Co(0001) on Ga2O3(11−20) (corundum structure) / ML-r2SCAN+rVV10 (remark: this method failed a lab check) / interfacial work of separation: 1.74 J/m²
Sb(0001) on a thortveitite-type Sc2Si2O7(111) substrate / ML-r2SCAN+rVV10 (remark: this method failed a lab check) / interfacial work of separation: 0.29 J/m²
Ru(0001) on a Sr-ended cubic perovskite-type SrVO3(001) substrate / ML-r2SCAN+rVV10 (remark: this method failed a lab check) / interfacial work of separation: 1.14 J/m²
Rh(111) on a Ga2O3(01−12) (corundum type) substrate / ML-r2SCAN+rVV10 (remark: this method failed a lab check) / interfacial work of separation: 1.87 J/m²
CuPd(110) on an orthorhombic perovskite-type LaInO3(100) substrate / ML-r2SCAN+rVV10 (remark: this method failed a lab check) / interfacial work of separation: 1.56 J/m²
Os(0001) on a Mn5Si3-type Ti5Si3(10−10) substrate / ML-r2SCAN+rVV10 (remark: this method failed a lab check) / interfacial work of separation: 5.09 J/m²
Pd(001) on a rock salt-type HfN(110) substrate / ML-r2SCAN+rVV10 (remark: this method failed a lab check) / interfacial work of separation: 4.21 J/m²
W(110) on a zabuyelite-type Li2CO3(001) substrate / ML-r2SCAN+rVV10 (remark: this method failed a lab check) / interfacial work of separation: 0.48 J/m²